Machine-learning estimates, not calculations

BaTe2(112)/Sr2Nb2O7(010) by ML-estimated r2SCAN+rVV10 -> work of separation 0.56 J/m²
FeB(001)/MoN(10-10) by ML-estimated r2SCAN+rVV10 -> work of separation 4.02 J/m²
Pm-3m LaPd3(100) on I-4 Cu2ZnGeTe4(001) by ML-estimated r2SCAN+rVV10 (remark: this method failed a lab check: work of separation) -> work of separation 2.4 J/m²
Ti3Al(10-10)/MnF2(110) by ML-estimated r2SCAN+rVV10 (remark: this method failed a lab check: work of separation) -> work of separation 2.41 J/m²
Pmmn Ag3Sn(001) on P63/mmc Cd(10-11) by ML-estimated r2SCAN+rVV10 -> work of separation 1.43 J/m²
Fd-3m YPt2(111) on Fm-3m CdF2(111) by ML-estimated r2SCAN+rVV10 (remark: this method failed a lab check: work of separation) -> work of separation 1.99 J/m²
Imm2 Cu2GeTe3(101) on Im-3m K(111) by ML-estimated r2SCAN+rVV10 -> work of separation 1.03 J/m²
NdB6(111)/Ni3B(010) by ML-estimated r2SCAN+rVV10 -> work of separation 3.58 J/m²
AgAlTe2(110)/InSbS3(001) by ML-estimated r2SCAN+rVV10 -> work of separation 0.32 J/m²
YNiSb(110)/KLaO2(0001) by ML-estimated r2SCAN+rVV10 -> work of separation 0.5 J/m²
SrCO3(101)/triclinic HfZrO4(001) [baddeleyite (001)] by ML-estimated r2SCAN+rVV10 -> work of separation 1.04 J/m²
V(100)/Ge(100) by ML-estimated r2SCAN+rVV10 (remark: this method failed a lab check: work of separation) -> work of separation 3.27 J/m²